Rough figures, taken from calculations and perturbed at random

Crystal, System, Theory, Remark, (0/+1) CTL above the VBM [eV]
4H-carborundum, vanadium substituting for Si neighboring a Si monovacancy, approximate hybrid DFT (HSE06), vanadium_Si–v_Si(+1) can rearrange into a lower defect; vanadium_Si–v_Si(0) can rearrange into a lower defect; vanadium_Si–v_Si can rearrange into a lower defect, -0.05